Estimated by a model fitted to DFT

[ML-HSE06] polar orthorhombic HfO2 (Pca21), Lu on Hf's site next to Si on Hf's site (remark: shallow levels aren't counted): distance of the -1/-2 level below the conduction band = 0.89 eV
[surrogate HSE06] crystalline InGaZnO4, with Ga and Zn ordered in rows, silicon substituting for indium next to tellurium at an oxygen site (remark: shallow levels aren't counted): distance of the +3/+1 level below the conduction band = 2.03 eV
[ML-predicted HSE06] 2H-MoS2 (P63/mmc), nearest-neighbour pair of Mn at a site normally held by Mo and the Ti-on-Mo substitution (remark: shallow levels aren't counted): ε(0/-1) measured down from the conduction band edge = 1.2 eV
[ML-estimated HSE06] quartz-type GeO2, substitutional Na on the Ge site next to C on the O sublattice (remark: shallow levels aren't counted): charge transition level (+1/0) below the conduction band minimum = 2.48 eV